Machine-learning estimates (not simulated directly)

Task: estimate the ML-r2SCAN result for Zn2SnSiAs4 (I-4).
Answer: total IR intensity 1504 km/mol

Q: What does ML-r2SCAN give for Pr2Sm3Sn4 (Pbam)?
A: The imaginary part of the dielectric constant due to interband transitions at 2 eV is 16.6.

Q: What does ML-r2SCAN give for triclinic Cr9Zn2Sm6Ca2O40 (P-1, #2) (remark: 4f moments left out)?
A: The ferromagnetic stabilization energy relative to the lowest competing magnetic order is -1 meV per magnetic atom.

Q: What does ML-r2SCAN give for tetragonal Ge3ZrPd4 (P4/mmm, #123)?
A: The imaginary part of the dielectric constant due to interband transitions at 1 eV is 29.6.

Task: estimate the ML-r2SCAN result for orthorhombic Bi12Mn6Mg6SrCs5 (Pmm2, #25).
Answer: maximum local magnetic moment 4.3 μ_B

Q: What does ML-r2SCAN give for orthorhombic NaGe2N3 (Imm2, #44)?
A: The phonon contribution to the Helmholtz free energy (T = 298 K) is 54 meV per atom.

Task: estimate the ML-r2SCAN+rVV10 result for neutral V_{Se} in tetragonal Hg3CdSe4 (P-4m2, #115) (Se-rich conditions).
Answer: change in net magnetisation 0.01 μ_B

Q: What does ML-r2SCAN give for rhombohedral Sn5P6Pb5Br2O24 (R3, #146)?
A: The basal-plane hole effective mass is 4.4 m₀.

Q: What does ML-r2SCAN+rVV10 shifted to the HSE06 gap give for monoclinic Ti5H9BCl3MgNO3 (Cc, #9)?
A: The real refractive index (589 nm) is 2.39.

Task: estimate the ML-r2SCAN result for monoclinic Pd8SbTe2 (C2/m, #12).
Answer: imaginary part of the dielectric constant due to interband transitions at 1.25 eV 27.7

Task: estimate the ML-r2SCAN+U result for monoclinic W2CaO6 (C2/m, #12).
Answer: bulk modulus 99 GPa

Task: estimate the ML-r2SCAN result for tetragonal Pt4Ag3Fe2Ti3 (P4/mmm, #123).
Answer: stiffness matrix element C44 68.4 GPa

Q: What does ML-r2SCAN give for neutral V_{Se} in orthorhombic FeMg2AgSe4 (Pmn2_1, #31)?
A: The change in total cell magnetization due to one vacancy is 0.002 μ_B.

Q: What does ML-r2SCAN+U shifted to the HSE06 gap give for monoclinic PdMn2O6 (C2/m, #12)?
A: The real refractive index (589 nm) is 2.80.

Task: estimate the ML-r2SCAN result for tetragonal Ir7Sn3 (P-4m2, #115).
Answer: imaginary part of the dielectric constant due to interband transitions at 1.25 eV 40.1

Task: estimate the ML-r2SCAN result for cubic CoNiMgSi (F-43m, #216).
Answer: N(EF) 0.251 per eV per atom

Task: estimate the ML-r2SCAN result for orthorhombic ZnAgGa2 (Cmcm, #63).
Answer: reflectance at a wavelength of 633 nm 78.2 %

Q: What does ML-r2SCAN+rVV10 give for a Ta(110)/MgO(110) stack (remark: this method failed a lab check)?
A: The wetting angle θ is 98 °.

Q: What does ML-r2SCAN+U give for tetragonal Ga8Co3ZnO16 (P-4m2, #115)?
A: The net magnetization is 0.003 T.

Q: What does ML-r2SCAN give for hexagonal Re6Ru45Rh4Ca (P-6m2, #187)?
A: The density of states at the Fermi energy is 0.81 per eV per atom.

Q: What does ML-r2SCAN give for orthorhombic ZrZn2N3 (Cmc2_1, #36)?
A: The ρλ is 23.7 ×10⁻¹⁶ Ω m².

Task: estimate the ML-r2SCAN result for Sc2TaB6 (P6/mmm).
Answer: hyperbolic bandwidth 0.000 eV

Task: estimate the ML-r2SCAN result for Al(SeS4)Cl (C2/c).
Answer: electron effective mass including polaronic renormalisation 1.21 m₀

Task: estimate the ML-r2SCAN result for MgZrGa2Ge22 (P1).
Answer: bulk resistivity times mean free path along the axis where the product is largest 298 ×10⁻¹⁶ Ω m²